Machine-learning estimates, not calculations

## monoclinic HfO2 (P21/c), Li-vacancy pair (Li_i–V_O)
ML-estimated HSE06 results
remark: shallow levels aren't counted
transition level above valence band (+3/+1): 3.4 eV